Estimates, from a fitted model

Columns: ML-estimated highest zone-center phonon frequency [cm-1]; ML-estimated thermal conductivity [W/(cm K)]; ML-estimated shear modulus G [GPa]; ML-estimated incompressibility [GPa]; ML-estimated Debye θ [K]
NaSe8 272, 0.009, 8.5, 15.1, 155
Ga2FeTe4 236, 0.025, 19.5, 34.3, 201
Ti2Nd2S2O5 655, 0.029, 62, 123, 409
WCaS4 482, 0.020, 16.2, 41.8, 224
Sr2PS4 550, 0.013, 19.1, 39.1, 261
Hg0.05Zn0.95Se 223, 0.049, 27.6, 62, 263
Ni0.58Mg0.42O 518, 0.17, 103, 176, 706
FeAl2S4 510, 0.028, 29.7, 59, 366
CrSrS4 493, 0.018, 18.0, 42.4, 272
Ti3La2Li2O10 897, 0.021, 74, 127, 534
Mg2As0.75P1.25O7 1215, 0.039, 61, 112, 623
PbNdB5O10 (space group P21/c, #14) 1461, 0.023, 50, 97, 459
Bi2Se0.52Te2.48 140, 0.011, 19.2, 37.1, 163
Sn2Gd2Se7 227, 0.0076, 23.9, 53, 203
CrNaCs2N6O6 1671, 0.010, 12.4, 26.2, 238
CuNaSi2 500, 0.041, 27.6, 49.1, 374